orthorhombic SrK2F4 (space group Pbam, No. 55) by ML-r2SCAN -> shear elastic modulus 16.8 GPa